Output of a DFT surrogate for known or invented materials

Si as a dilute alloying solute in bcc lanthanum was studied in ML-r²SCAN, where its ΔH_sol (elemental solute reference) equals -0.9 eV.
Within ML-r2SCAN on a learned potential's paths, Ba vacancy (V_Ba) diffusion in Ba2ErSbO6 (Fm-3m) (ion charge: 2, path: the easiest) is found to have a barrier height for migration of 3.7 eV.
The Mg_Ge–Ge_Mg double antisite in Mg2Ge (magnesium germanide) (Fm-3m) (charge: 0) was studied in ML-r²SCAN, where its total energy change on exchanging the positions of two nearby atoms equals 4.6 eV.
Within ML-r2SCAN+rVV10, a (001) slab of Hf2S (dihafnium sulfide) (Pnma) is found to have a work function Φ of 3.8 eV.
Within ML-r²SCAN, a-SiO2/(Pm,Ta)Ox/a-HfO2 (Pm:Ta = 75:25 in the interlayer) (remark: a learned potential made the glass; this method failed a lab check; the HfO2 is largely crystalline) is found to have a Vth shift of -0.40 V.
Within ML-r²SCAN, the La3CuAl3(021) surface (Cmcm) is found to have a work function Φ of 2.6 eV.
Within ML-r2SCAN+U, YMo3O11 (P21) is found to have a predicted band gap Eg of 1.3 eV.
Na2S (110) covered by InGaP2 (112) [zincblende (110)], lattice match 2 was studied in ML-r2SCAN+rVV10 with HSE06 band edges, where its valence band step from the substrate to the film equals 1.8 eV.
amorphous Ta47Si42Ti11 oxide was studied in ML-HSE06 (remark: a learned potential made the glass), where its predicted bandgap with tail states equals 4.8 eV.
Pd2Co12P7 (P21/m) was studied in ML-r²SCAN, where its shear elastic modulus equals 91 GPa.
Within ML-r²SCAN, Ba9AgGe6Au2 (Cmmm) is found to have an E_form of -0.7 eV atom⁻¹.
Within ML-r2SCAN+U, Na4LaNbFe2O9 (C2) (remark: without LO-TO splitting) is found to have a maximum zone-center phonon frequency (no LO-TO splitting) of 734 cm-1.
Within ML-r2SCAN+U, Bi5Mo6O26 (P21) is found to have a compression modulus of 43 GPa.
Within ML-r²SCAN, LiSrMgGaS4 (I-4) is found to have a shear elastic modulus of 24 GPa.
RbCs2NaIn4O8 (R-3m) was studied in ML-r2SCANh, where its predicted band gap Eg equals 3.4 eV.
Ir3Ca on amorphous Al2O3 with 2 O/nm² between them was studied in ML-r²SCAN (remark: a learned potential made the glass), where its work of separation with slabs frozen at the interface geometry equals 2.2 J/m2.